Calculated results with some random noise added

According to approximate HSE06, the O vacancy with one Hf atom in place of a host Al atom as its nearest neighbour in theta-Al2O3 (remark: Hf_Al–v_O(+3) has rearranged away from the named sites) has a binding energy of the +3 complex of -1.02 eV.

According to approximate HSE06, In occupying one Hf site immediately neighbouring the Lu_Hf substitutional defect in monoclinic HfO2 (remark: the host may rearrange around In_Hf–Lu_Hf(0)) has a binding energy for In_Hf(0) + Lu_Hf(0) → In_Hf–Lu_Hf(0) of 1.25 eV.

At the approximate HSE06 level, one Bi atom in place of a host Si atom with a single Pt atom replacing Si as its nearest neighbour in diamond cubic Si (space group Fd-3m) shows a +1/0 thermodynamic level (from VBM) of 0.35 eV.

At the approximate HSE06 level, substitutional aluminum on the silicon sublattice next to chlorine at a carbon site in 4H-SiC (space group P63mc) shows a binding energy of the pair in charge state -2 of 0.79 eV.

At the approximate HSE06 level, a nearest-neighbor pair of Zn on the Al site and a C atom occupying a N site in wurtzite AlN (remark: C_N–Zn_Al(+4) can rearrange into a lower defect; C_N–Zn_Al(+4) may not be converged; C_N(+4) may not be converged) shows a complex binding energy, C_N(+4) + Zn_Al(0) → C_N–Zn_Al(+4) of 3.68 eV.